{"compound": "junction between Al0.9375Ga0.0625As0.75P0.25 and ZnCdS (Zn content 56.25%) grown on AlAs0.5625Sb0.4375(001)", "method": "ML-HSE06+SOC", "remark": "this method failed a lab check", "valence band discontinuity ΔE_v (positive if higher in Al0.9375Ga0.0625As0.75P0.25) [eV]": 0.91}
{"compound": "junction between InGaAs (In content 75%) and InAlP (In content 81.25%) grown on In0.25Ga0.75As(001)", "method": "ML-HSE06+SOC", "remark": "this method failed a lab check", "valence band discontinuity ΔE_v (positive if higher in In0.75Ga0.25As) [eV]": 0.70}
{"compound": "junction between Al0.3125Ga0.6875P0.8125Sb0.1875 and In0.3125Al0.5Ga0.1875P grown on Si0.21875Ge0.78125(001)", "method": "ML-HSE06+SOC", "remark": "this method failed a lab check", "valence band discontinuity ΔE_v (positive if higher in Al0.3125Ga0.6875P0.8125Sb0.1875) [eV]": 0.54}
{"compound": "junction between MgSeTe (Te content 12.5%) and In0.25Al0.75As0.375Sb0.625 grown on InAs0.25P0.75(001)", "method": "ML-HSE06+SOC", "remark": "this method failed a lab check", "valence band discontinuity ΔE_v (positive if higher in MgSe0.875Te0.125) [eV]": -1.80}
{"compound": "junction between InAlAs (In content 12.5%) and GaAs grown on Al0.75Ga0.25As(001)", "method": "ML-HSE06+SOC", "remark": "this method failed a lab check", "valence band discontinuity ΔE_v (positive if higher in In0.125Al0.875As) [eV]": -0.46}
{"compound": "junction between SiGe (Ge content 84.375%) and SiGe (Ge content 37.5%) grown on GaAs(001)", "method": "ML-HSE06+SOC", "remark": "this method failed a lab check", "valence band discontinuity ΔE_v (positive if higher in Si0.15625Ge0.84375) [eV]": 0.28}
{"compound": "junction between In0.1875Al0.125Ga0.6875As and InAsP (P content 75%) grown on InP(001)", "method": "ML-HSE06+SOC", "remark": "this method failed a lab check", "valence band discontinuity ΔE_v (positive if higher in In0.1875Al0.125Ga0.6875As) [eV]": 0.32}
{"compound": "junction between GaN and CdZnO (Cd content 6.25%) grown on GaN(10−10)", "method": "ML-HSE06+SOC", "remark": "this method failed a lab check", "valence band discontinuity ΔE_v (positive if higher in GaN) [eV]": -0.11}
{"compound": "junction between Al0.375Ga0.625As0.8125P0.1875 and In0.4375Al0.1875Ga0.375P grown on GaP(001)", "method": "ML-HSE06+SOC", "remark": "this method failed a lab check", "valence band discontinuity ΔE_v (positive if higher in Al0.375Ga0.625As0.8125P0.1875) [eV]": 0.32}
{"compound": "junction between AlGaAs (Al content 93.75%) and In0.3125Al0.5625Ga0.125As grown on GaAs(001)", "method": "ML-HSE06+SOC", "remark": "this method failed a lab check", "valence band discontinuity ΔE_v (positive if higher in Al0.9375Ga0.0625As) [eV]": -0.34}
{"compound": "junction between AlAs and Al0.9375Ga0.0625As0.25Sb0.75 grown on GaSb(001)", "method": "ML-HSE06+SOC", "remark": "this method failed a lab check", "valence band discontinuity ΔE_v (positive if higher in AlAs) [eV]": -0.35}
{"compound": "junction between InGaN (In content 6.25%) and Mg0.25Cd0.25Zn0.5O grown on GaN(0001)", "method": "ML-HSE06+SOC", "remark": "this method failed a lab check", "valence band discontinuity ΔE_v (positive if higher in In0.0625Ga0.9375N) [eV]": 0.12}